{"compound": "ZnInAlO4", "space_group": "R3m", "method": "ML-r2SCAN, quasi-harmonic to first order", "r²SCAN orientation-averaged coefficient of linear thermal expansion at 300 K [×10⁻⁶ K⁻¹]": 5.0}
{"compound": "H38C27N2O9", "space_group": "Pc, #7", "method": "ML-r2SCAN", "mean linear CTE at 300 K [×10⁻⁶ K⁻¹]": 24.2}
{"compound": "LaBiSbO6", "space_group": "P-31c", "method": "ML-r2SCAN", "mean linear CTE at 300 K [×10⁻⁶ K⁻¹]": 6.1}
{"compound": "HfGeO4 (hafnium germanate)", "space_group": "Pmmm, #47", "method": "ML-r2SCAN, quasi-harmonic to first order", "r²SCAN orientation-averaged coefficient of linear thermal expansion at 300 K [×10⁻⁶ K⁻¹]": 4.7}
{"compound": "Mn2ScSi2", "space_group": "I4/mmm, #139", "method": "ML-r2SCAN", "mean linear CTE at 300 K [×10⁻⁶ K⁻¹]": 9.8}
{"compound": "B3NiTi2", "space_group": "Pmmm, #47", "method": "ML-r2SCAN, quasi-harmonic to first order", "r²SCAN orientation-averaged coefficient of linear thermal expansion at 300 K [×10⁻⁶ K⁻¹]": 6.5}
{"compound": "In4RhRuYb2", "space_group": "R3m, #160", "method": "ML-r2SCAN", "mean linear CTE at 300 K [×10⁻⁶ K⁻¹]": 13.0}
{"compound": "Rb2Cr2O7", "space_group": "P21/c", "method": "ML-r2SCAN, quasi-harmonic to first order", "r²SCAN orientation-averaged coefficient of linear thermal expansion at 300 K [×10⁻⁶ K⁻¹]": 24.0}
{"compound": "CuRhSc2", "space_group": "Pmma, #51", "method": "ML-r2SCAN", "mean linear CTE at 300 K [×10⁻⁶ K⁻¹]": 11.4}
{"compound": "CrIr3Mn", "space_group": "P321, #150", "method": "ML-r2SCAN, quasi-harmonic to first order", "r²SCAN orientation-averaged coefficient of linear thermal expansion at 300 K [×10⁻⁶ K⁻¹]": 8.2}
{"compound": "AsSiTe3", "space_group": "R-3, #148", "method": "ML-r2SCAN+rVV10, quasi-harmonic to first order", "r²SCAN orientation-averaged coefficient of linear thermal expansion at 300 K [×10⁻⁶ K⁻¹]": 13.5}
{"compound": "Be5Ge9Mo10N40Na10Si6", "space_group": "P63/mmc, #194", "method": "ML-r2SCAN+rVV10, quasi-harmonic to first order", "r²SCAN orientation-averaged coefficient of linear thermal expansion at 300 K [×10⁻⁶ K⁻¹]": 5.6}